MgPt/SiO2
functional: ML-r2SCAN meta-GGA
remark: a learned potential made the glass; this method failed a lab check
effective work function of the metal on the dielectric: 3.52 eV

Y3Au4Ge4 in Immm
functional: ML-r2SCAN meta-GGA
bulk elastic modulus: 107 GPa

NdVO4 in C2/c, (130) surface
functional: ML-r2SCAN meta-GGA
remark: 4f levels left out
IP: 7.11 eV

O14P2SrW3 in P21/m, #11
functional: ML-r2SCAN+U and HSE06
static dielectric constant: 11.6

Cu4O5Y2 in C2, #5
functional: ML-r2SCAN meta-GGA
bulk elastic modulus: 95 GPa

C3NbTi2 in Pnma, #62
functional: ML-r2SCAN meta-GGA
heat of formation: -0.90 eV atom⁻¹

K2PbCd2S4 in C2/m
functional: ML-HSE06 hybrid DFT
estimated energy band gap: 2.42 eV

Ag2CaTe2 in P-3m1, #164, Pd substitutional on Ag (Pd_Ag)
functional: an ML model of the study of a defect (r2SCAN+rVV10, against HSE06's band edges)
remark: further charges may be stable
defect formation energy for a midgap Fermi level, minimized over the allowed atomic chemical potentials: 0.82 eV

AgAuO4Sc2 in Pmmn, #59, (001) surface plane
functional: ML-r2SCAN meta-GGA
IP: 5.07 eV

GaGeTe (0001)/GaAs (110) heterojunction
functional: ML-r2SCAN+rVV10 with HSE06 band edges
VBO (film relative to the substrate): 0.43 eV

non-crystalline Si0.92Al0.08OxNy (N/(N+O) = 0.26)
functional: ML-r2SCAN meta-GGA
remark: a learned potential made the glass
estimated bandgap with tail states: 3.95 eV

GaAs0.1875P0.8125/GaAs0.875P0.125 on GaAs0.25P0.75(001)
functional: ML-HSE06 with spin–orbit coupling
remark: this method failed a lab check
VBO (first layer relative to the second layer): -0.47 eV